Estimates from a network trained on simulations

ML-r²SCAN gives Mg10In11Ga6 (P-31m) a formation energy of -0.06 eV/atom. ML-r²SCAN predicts that the lanthanum nickel titanium nitride La4NiTi2N7 (P4_2/mmc, #131) has a formation energy of -1.51 eV/atom. ML-r²SCAN predicts that Mg2InN (Cmcm) has a formation energy of -0.54 eV/atom. ML-r²SCAN gives Sc5TaGe4 (C2/m) a formation energy of -0.76 eV/atom. ML-r2SCAN+U gives the thallium iron oxide Tl6FeO4 (Cmc2_1, #36) a formation energy of -0.83 eV/atom. ML-r2SCAN+rVV10 predicts that Ca3Sr3Na8Si4N12 (P2, #3) has a formation energy of -0.92 eV/atom. ML-r²SCAN gives the Ba-Y-Rh compound Ba3Y2Rh2 (C2/m, #12) a formation energy of -0.33 eV/atom. ML-r²SCAN gives the lithium magnesium fluoride Li2Mg3F8 (C2/m, #12) a formation energy of -3.57 eV/atom. ML-r²SCAN predicts that CsF2 (I4/mmm) has a formation energy of -2.08 eV/atom. ML-r²SCAN gives the Ta-Co-Pd compound TaCo4Pd (Pmmm, #47) a formation energy of -0.05 eV/atom. ML-r²SCAN predicts that the gallium germanide Ga5Ge4 (R3, #146) has a formation energy of 0.05 eV/atom. ML-HSEsol predicts that Sr4Ta6CO17 (I-4c2) has a formation energy of -3.01 eV/atom.